Values estimated by a neural network for possibly hypothetical materials:

At the ML-r2SCAN+rVV10 level, amorphous Al0.43Si0.34Zn0.23Ox (remark: a learned potential made the glass) shows a ΔEf of -2.80 eV/atom.
At the ML-r2SCAN+rVV10 level, amorphous tungsten silicon yttrium oxynitride (W0.5Si0.42Y0.08O1.82N0.427) (remark: a learned potential made the glass) shows a ΔEf of -2.33 eV/atom.
According to ML-r2SCAN+rVV10, amorphous silicon boron oxynitride (Si0.79B0.21O0.36N1.024) (remark: a learned potential made the glass) has a ΔEf of -1.43 eV/atom.
At the ML-r2SCAN+rVV10 level, amorphous Fe–Ca (72 at.% Fe and 28 at.% Ca, mass density 3.463 g cm⁻³) (remark: a learned potential made the glass) shows a ΔEf of 0.40 eV/atom.
According to ML-r2SCAN+rVV10, amorphous silicon boron oxynitride (Si0.57B0.43O1.579N0.137) (remark: a learned potential made the glass) has a ΔEf of -2.62 eV/atom.
According to ML-r2SCAN+rVV10, amorphous Te0.48Si0.37B0.15Ox (remark: a learned potential made the glass) has a ΔEf of -1.94 eV/atom.
According to ML-r2SCAN+rVV10, amorphous Hf0.55Al0.25La0.2Ox (remark: a learned potential made the glass) has a ΔEf of -3.65 eV/atom.
According to ML-r2SCAN+rVV10, amorphous C48Si27H15N10 at 2.582 g/cm³ (remark: a learned potential made the glass) has a ΔEf of 0.09 eV/atom.
At the ML-r2SCAN+rVV10 level, amorphous Pb0.56Sn0.18Ga0.16Zn0.1Ox (remark: a learned potential made the glass) shows a ΔEf of -1.55 eV/atom.
At the ML-r2SCAN+rVV10 level, amorphous C24N31Si35H10 at 2.571 g/cm³ (remark: a learned potential made the glass) shows a ΔEf of -0.41 eV/atom.
According to ML-r2SCAN+rVV10, amorphous Si0.46Ba0.45Zr0.09Ox (remark: a learned potential made the glass) has a ΔEf of -3.25 eV/atom.
At the ML-r2SCAN+rVV10 level, amorphous Ga0.51Si0.49Ox (remark: a learned potential made the glass) shows a ΔEf of -2.46 eV/atom.
At the ML-r2SCAN+rVV10 level, amorphous Zr–C–H (18 at.% Zr, 45 at.% C and 37 at.% H, mass density 2.037 g cm⁻³) (remark: a learned potential made the glass) shows a ΔEf of -0.14 eV/atom.
At the ML-r2SCAN+rVV10 level, amorphous hafnium strontium oxynitride (Hf0.9Sr0.1O1.707N0.129) (remark: a learned potential made the glass) shows a ΔEf of -3.56 eV/atom.
At the ML-r2SCAN+rVV10 level, amorphous Sn–Sb–Te (7 at.% Sn, 6 at.% Sb and 87 at.% Te) (remark: a learned potential made the glass) shows a ΔEf of 0.07 eV/atom.
According to ML-r2SCAN+rVV10, amorphous hafnium aluminum oxynitride (Hf0.81Al0.19O0.131N1.182) (remark: a learned potential made the glass) has a ΔEf of -1.91 eV/atom.